All results below come from a machine-learned surrogate that estimates what the named method would give; none is a calculation or measurement. Some random noise has been added.

The ML-predicted r2SCAN meta-GGA best-site segregation energy (interface minus semiconductor interior) for the VGe2/Si (111) heterointerface hosting an extra Pt atom between lattice sites (remark: an idealized interface) is -2.1 eV.
For the pair binding energy (isolated defects minus complex) for neutral pair from neutral constituents of the Na_Si–Zn_Si pair in zinc-blende Si0.5Ge0.5 (F-43m, No. 216, ordered alloy structure), ML-predicted HSE06 hybrid DFT yields 1.3 eV.
For the work of separation of the interface between Be (0001) and B-terminated NbB2 (0001) containing 1.7e14 P atoms per square centimetre (remark: this method has passed no lab check, and failed one on pairs that react), ML-predicted r2SCAN+rVV10 yields about 1.3 J/m².
At the ML-predicted HSE06 hybrid DFT level, the E_b for neutral pair from neutral constituents (energy released on pairing) for a defect pair of niobium in an interstitial position and arsenic incorporated on the beryllium sublattice (Nbᵢ–As_Be) in wurtzite BeO is about 3.7 eV.
The short answer is that the ML-predicted r2SCAN meta-GGA segregation energy (dopant energy at the best interface site minus that inside the semiconductor) for substitutional Ga on the Ge site at the buried interface of Yb3Ge5 (AlB2 type with ordered vacancies)-covered Ge (001) (remark: an idealized interface) is -0.4 eV.
For Y on Si's site next to interstitial W in diamond cubic Si (Fd-3m), the ML-predicted HSE06 hybrid DFT pairing energy for neutral defects (positive if bound) is 2.3 eV.
System: an extra Nb atom between lattice sites attached to the Sb4V complex in diamond-cubic germanium; functional: ML-predicted HSE06 hybrid DFT; interstitial detachment energy (cost of moving the added interstitial far from the cluster, all species neutral): about 1.5 eV.
Within ML-predicted HSE06 hybrid DFT, the trapping energy (energy released when the neutral cluster binds one more neutral interstitial) for the defect in Si-I made by adding the B interstitial to the vacancy-dopant cluster AlV comes to 6.48 eV.
The ML-predicted HSE06 hybrid DFT value of the pairing energy (isolated neutral defects minus neutral pair, positive if bound) for the Y_W substitutional defect in the first coordination shell of an added Ti atom on top of the layer in WS2 monolayer is 2.84 eV.
